Surrogate-model predictions

crystal & system & theory & remark & thermodynamic charge transition level (+5/+4) from the valence band [eV] \\
\hline
ferroelectric orthorhombic HfO2 & Se on O's site next to interstitial O & ML-estimated HSE06 & shallow levels aren't counted & 0.15 \\